ordered V6Sn0.5Ge0.5Ir [Pm-3]
functional: ML-DFT (r2SCAN)
bare plasma frequency ωpl: 2.60 eV

SnMn2O6 [C2/c], O migration by the vacancy mechanism, charge: -2, path: the easiest
functional: ML-r2SCAN on a learned potential's paths
migration energy barrier: 1.03 eV

Al-Ti-Si-Y-O glass (cation ratio Al:Ti:Si:Y = 35:28:25:12)
functional: ML-r2SCAN+rVV10
remark: a learned potential made the glass
E: 108 GPa

Bi(0001) on Ca-ended CaTiO3(010) (orthorhombic perovskite structure)
functional: ML-r2SCAN+rVV10
remark: this method failed a lab check
work of separation (WoS): 0.37 J m⁻²

amorphous Sb16Lu12Te56Si16
functional: ML-r2SCAN+rVV10
remark: a learned potential made the glass
E: 22.4 GPa

Sc4TiO8 [C2/m], (20-1) facet
functional: ML-DFT (r2SCAN)
VBM depth below vacuum: 7.65 eV

In6TeO12 [R-3], N_O
functional: ML-hybrid DFT (HSE06)
remark: further charges may be stable
E(-1/0) - E_VBM: 2.01 eV

Zr3GeO8 [P-43m], for T = 300 K
functional: ML-DFT (r2SCAN)
isotopically pure lattice thermal conductivity: 7.8 W m-1 K-1

BePtS2 [P4_2/mmc], V_S
functional: ML-r2SCAN with HSE06 band edges
remark: further charges may be stable
E(0/+1) - E_VBM: 0.46 eV

indium(101) on top of diplatinum silicide (112)
functional: ML-r2SCAN+rVV10
remark: this method failed a lab check
work of separation (WoS): 2.07 J m⁻²

crystalline CuRh/a-HfO2, with 2 O/nm² at the interface
functional: ML-DFT (r2SCAN)
remark: a learned potential made the glass; this method failed a lab check
effective gate work function φm,eff: 5.21 eV

Mn3As2O8 [I-4]
functional: ML-hybrid DFT (HSE06)
predicted electronic band gap: 3.09 eV

Ti3Ni on amorphous SiO2
functional: ML-DFT (r2SCAN)
remark: a learned potential made the glass; this method failed a lab check
effective gate work function φm,eff: 3.74 eV

silicon covered by a-Ge2Ga2O7
functional: ML-r2SCAN with hybrid band edges
remark: a learned potential made the glass; this method failed a lab check
conduction band offset (barrier for electrons): -0.12 eV

mercury sulfide (HgS) [Pnma]
functional: ML-r2SCAN+rVV10
isotopically pure average lattice thermal conductivity at 300 K (r2SCAN, BTE): 1.29 W m-1 K-1

ordered Sc2Hf0.5Zr0.5 [C2/c]
functional: ML-DFT (r2SCAN)
formation energy: 0.05 eV/atom